Neural-network predictions for known or invented materials

[ML-r2SCAN+U] Na6Sn2AlO3F7 in P3m1: shear modulus of elasticity = 22.5 GPa